# ML estimates for real and hypothetical materials (not calculations)

[ML-DFT (r2SCAN)] (Mg,Zr)Ox-inserted amorphous SiO2/HfO2 (inserted cations: 50% Mg, 50% Zr) (remark: a learned potential made the glass; this method failed a lab check; the HfO2 is largely crystalline): threshold shift = -0.186 V
[ML-DFT (r2SCAN)] amorphous SiO2/HfO2 with an oxide layer of 75% Be and 25% Sn (remark: a learned potential made the glass; this method failed a lab check; the HfO2 is largely crystalline): threshold shift = 0.064 V
[ML-DFT (r2SCAN)] amorphous SiO2/HfO2 with an oxide layer of Ac, at 3.6×10¹⁴ cations/cm² (remark: a learned potential made the glass; this method failed a lab check; the HfO2 is largely crystalline): threshold shift = -0.599 V
[ML-DFT (r2SCAN)] a-SiO2/a-HfO2 interface with Tc–Sc oxide interlayer (cation ratio 50:50, total cation dose 10.9×10¹⁴ cm⁻²) (remark: a learned potential made the glass; this method failed a lab check; the HfO2 is largely crystalline): threshold shift = -0.208 V
[ML-DFT (r2SCAN)] amorphous SiO2/HfO2 with an oxide layer of 75% Zr and 25% Nb (remark: a learned potential made the glass; this method failed a lab check; the HfO2 is largely crystalline): threshold shift = -0.087 V
[ML-DFT (r2SCAN)] (Dy,Gd)Ox-inserted amorphous SiO2/HfO2 (inserted cations: 75% Dy, 25% Gd) (remark: a learned potential made the glass; this method failed a lab check; the HfO2 is largely crystalline): threshold shift = -0.401 V
[ML-DFT (r2SCAN)] amorphous SiO2/HfO2 with a dipole layer of W oxide (3.6×10¹⁴ cations/cm²) (remark: a learned potential made the glass; this method failed a lab check; the HfO2 is largely crystalline): threshold shift = -0.222 V
[ML-DFT (r2SCAN)] (Mo,Mg)Ox-inserted amorphous SiO2/HfO2 (inserted cations: 75% Mo, 25% Mg) (remark: a learned potential made the glass; this method failed a lab check; the HfO2 is largely crystalline): threshold shift = -0.246 V
[ML-DFT (r2SCAN)] amorphous SiO2/HfO2 with an oxide layer of 50% Ce and 50% Bi (remark: a learned potential made the glass; this method failed a lab check; the HfO2 is largely crystalline): threshold shift = -0.594 V
[ML-DFT (r2SCAN)] amorphous SiO2/HfO2 with an oxide layer of 50% P and 50% Mg (remark: a learned potential made the glass; this method failed a lab check; the HfO2 is largely crystalline): threshold shift = -0.331 V
[ML-DFT (r2SCAN)] amorphous SiO2/HfO2 with an oxide layer of 50% In and 50% Mo (remark: a learned potential made the glass; this method failed a lab check; the HfO2 is largely crystalline): threshold shift = -0.205 V
[ML-DFT (r2SCAN)] (Ra,Ca)Ox-inserted amorphous SiO2/HfO2 (inserted cations: 50% Ra, 50% Ca) (remark: a learned potential made the glass; this method failed a lab check; the HfO2 is largely crystalline): threshold shift = -1.065 V
[ML-DFT (r2SCAN)] a-SiO2/a-HfO2 interface with B–Sm oxide interlayer (cation ratio 50:50, total cation dose 3.6×10¹⁴ cm⁻²) (remark: a learned potential made the glass; this method failed a lab check; the HfO2 is largely crystalline): threshold shift = -0.336 V
[ML-DFT (r2SCAN)] (Ag,Mg)Ox-inserted amorphous SiO2/HfO2 (inserted cations: 50% Ag, 50% Mg) (remark: a learned potential made the glass; this method failed a lab check; the HfO2 is largely crystalline): threshold shift = -0.789 V
[ML-DFT (r2SCAN)] (Nb,Eu)Ox-inserted amorphous SiO2/HfO2 (inserted cations: 75% Nb, 25% Eu) (remark: a learned potential made the glass; this method failed a lab check; the HfO2 is largely crystalline): threshold shift = -0.209 V
[ML-DFT (r2SCAN)] (La,Lu)Ox-inserted amorphous SiO2/HfO2 (inserted cations: 75% La, 25% Lu) (remark: a learned potential made the glass; this method failed a lab check; the HfO2 is largely crystalline): threshold shift = -0.544 V
[ML-DFT (r2SCAN)] amorphous SiO2/HfO2 with a dipole layer of V oxide (3.6×10¹⁴ cations/cm²) (remark: a learned potential made the glass; this method failed a lab check; the HfO2 is largely crystalline): threshold shift = -0.233 V
[ML-DFT (r2SCAN)] (Gd,Pr)Ox-inserted amorphous SiO2/HfO2 (inserted cations: 75% Gd, 25% Pr) (remark: a learned potential made the glass; this method failed a lab check; the HfO2 is largely crystalline): threshold shift = -0.496 V
[ML-DFT (r2SCAN)] amorphous SiO2/HfO2 with a dipole layer of P oxide (10.9×10¹⁴ cations/cm²) (remark: a learned potential made the glass; this method failed a lab check; the HfO2 is largely crystalline): threshold shift = -0.478 V
[ML-DFT (r2SCAN)] (Th,Ti)Ox-inserted amorphous SiO2/HfO2 (inserted cations: 50% Th, 50% Ti) (remark: a learned potential made the glass; this method failed a lab check; the HfO2 is largely crystalline): threshold shift = -0.218 V
[ML-DFT (r2SCAN)] (In,W)Ox-inserted amorphous SiO2/HfO2 (inserted cations: 50% In, 50% W) (remark: a learned potential made the glass; this method failed a lab check; the HfO2 is largely crystalline): threshold shift = -0.205 V
[ML-DFT (r2SCAN)] (Ga,La)Ox-inserted amorphous SiO2/HfO2 (inserted cations: 50% Ga, 50% La) (remark: a learned potential made the glass; this method failed a lab check; the HfO2 is largely crystalline): threshold shift = -0.357 V
[ML-DFT (r2SCAN)] amorphous SiO2/HfO2 with an oxide layer of Po, at 3.6×10¹⁴ cations/cm² (remark: a learned potential made the glass; this method failed a lab check; the HfO2 is largely crystalline): threshold shift = -0.844 V
[ML-DFT (r2SCAN)] (Tm,Eu)Ox-inserted amorphous SiO2/HfO2 (inserted cations: 75% Tm, 25% Eu) (remark: a learned potential made the glass; this method failed a lab check; the HfO2 is largely crystalline): threshold shift = -0.307 V
[ML-DFT (r2SCAN)] (Ca,Ti)Ox-inserted amorphous SiO2/HfO2 (inserted cations: 75% Ca, 25% Ti) (remark: a learned potential made the glass; this method failed a lab check; the HfO2 is largely crystalline): threshold shift = -0.660 V
[ML-DFT (r2SCAN)] amorphous SiO2/HfO2 with an oxide layer of 75% Ba and 25% Sn (remark: a learned potential made the glass; this method failed a lab check; the HfO2 is largely crystalline): threshold shift = -1.099 V
[ML-DFT (r2SCAN)] amorphous SiO2/HfO2 with an oxide layer of 75% B and 25% Ge (remark: a learned potential made the glass; this method failed a lab check; the HfO2 is largely crystalline): threshold shift = -0.151 V
[ML-DFT (r2SCAN)] amorphous SiO2/HfO2 with an oxide layer of 50% Ge and 50% Nb (remark: a learned potential made the glass; this method failed a lab check; the HfO2 is largely crystalline): threshold shift = -0.155 V
[ML-DFT (r2SCAN)] (P,Ho)Ox-inserted amorphous SiO2/HfO2 (inserted cations: 75% P, 25% Ho) (remark: a learned potential made the glass; this method failed a lab check; the HfO2 is largely crystalline): threshold shift = -0.399 V
[ML-DFT (r2SCAN)] (Bi,Pr)Ox-inserted amorphous SiO2/HfO2 (inserted cations: 50% Bi, 50% Pr) (remark: a learned potential made the glass; this method failed a lab check; the HfO2 is largely crystalline): threshold shift = -0.689 V
[ML-DFT (r2SCAN)] (Ge,B)Ox-inserted amorphous SiO2/HfO2 (inserted cations: 75% Ge, 25% B) (remark: a learned potential made the glass; this method failed a lab check; the HfO2 is largely crystalline): threshold shift = -0.106 V
[ML-DFT (r2SCAN)] amorphous SiO2/HfO2 with an oxide layer of 75% Mo and 25% Na (remark: a learned potential made the glass; this method failed a lab check; the HfO2 is largely crystalline): threshold shift = -0.757 V